| Crystal | Symmetry | Functional | Conduction-band effective mass [m₀] |
|---|---|---|---|
| K₂Co₂CuSe₄ | Fmmm, no. 69 | ML-r²SCAN+rVV10 | 1.43 |
| YHO | F-43m, no. 216 | ML-DFT (r2SCAN) | 0.79 |
| Gd₃Al₃TeO₁₂ | R-3, no. 148 | ML-DFT (r2SCAN) | 2.17 |
| Li4Fe3GaO8 | Pbcn | ML-r²SCAN+rVV10 | 7.3 |
| K₃Ca₂SbS₆ | C2/m, no. 12 | ML-DFT (r2SCAN) | 0.72 |
| La₃YSe₆ | R-3, no. 148 | ML-r²SCAN+rVV10 | 2.54 |
| DyCrS₃ | Pnma, no. 62 | ML-DFT (r2SCAN) | 0.65 |
| LiEu₂(GeS₂)I₃ | Fd-3m, no. 227 | ML-DFT (r2SCAN) | 0.55 |
| Rb₂NaPaSe₄ | P2/m, no. 10 | ML-r²SCAN+rVV10 | 9.1 |
| CaGeSeO₆ | P1, no. 1 | ML-DFT (r2SCAN) | 0.59 |
| Sr₂LaPaTe₄S₂ | P1, no. 1 | ML-r²SCAN+rVV10 | 12.9 |
| Ba7Cl2F12 | P-6 | ML-DFT (r2SCAN) | 0.66 |
| CsK₂ZnH₅ | I4/mcm, no. 140 | ML-DFT (r2SCAN) | 0.69 |
| CaAc₂SnO₆ | P2₁2₁2₁, no. 19 | ML-r²SCAN, without spin-orbit coupling, over all directions | 0.45 |
| Tutton salt Tl₂Ni(SeO₄)₂·6H₂O | - | ML-r²SCAN+U | 1.27 |
| La₃Bi₅O₈I₈ | Cmm2, no. 35 | ML-r²SCAN+rVV10 | 0.54 |